Neural-network predictions (not simulated directly):

When amorphous Co46B29Al25 oxynitride with 11% N is calculated with ML-r²SCAN+rVV10 (remark: a learned potential made the glass), the mass density ρm is 3.76 g/cm³. We ran ML-r²SCAN+rVV10 on amorphous Ti65Ta30Lu5 oxide (remark: a learned potential made the glass) and found that its mass density ρm is 5.61 g/cm³. When glassy Y0.75Ga0.15Ta0.1O1.6 is calculated with ML-r²SCAN+rVV10 (remark: a learned potential made the glass), the mass density ρm is 5.58 g/cm³. When glassy In0.25Ge0.37Sb0.1Te0.28 is calculated with ML-r²SCAN+rVV10 (remark: a learned potential made the glass), the mass density ρm is 5.89 g/cm³. We ran ML-r²SCAN+rVV10 on glassy aluminum hafnium silicon oxynitride (Hf/(Al+Hf+Si) = 0.09, Si/(Al+Hf+Si) = 0.06, N/(N+O) = 0.5) (remark: a learned potential made the glass) and found that its mass density ρm is 3.92 g/cm³. We ran ML-r²SCAN+rVV10 on glassy Zn0.68Ge0.18Sn0.14O1.32 (remark: a learned potential made the glass) and found that its mass density ρm is 5.55 g/cm³. We ran ML-r²SCAN+rVV10 on amorphous Ta92La8 oxide (remark: a learned potential made the glass) and found that its mass density ρm is 7.45 g/cm³. We ran ML-r²SCAN+rVV10 on glassy Ag0.03Te0.14Se0.83 (remark: a learned potential made the glass) and found that its mass density ρm is 4.68 g/cm³. When amorphous Zr84Si16 oxide is calculated with ML-r²SCAN+rVV10 (remark: a learned potential made the glass), the mass density ρm is 5.02 g/cm³. We ran ML-r²SCAN+rVV10 on amorphous Zr94Tm6 oxide (remark: a learned potential made the glass) and found that its mass density ρm is 5.74 g/cm³. We ran ML-r²SCAN+rVV10 on glassy phosphorus lanthanum zirconium oxynitride (La/(P+La+Zr) = 0.23, Zr/(P+La+Zr) = 0.15, N/(N+O) = 0.18) (remark: a learned potential made the glass) and found that its mass density ρm is 4.02 g/cm³. We ran ML-r²SCAN+rVV10 on amorphous Hf17Se71Te12 (remark: a learned potential made the glass) and found that its mass density ρm is 5.75 g/cm³.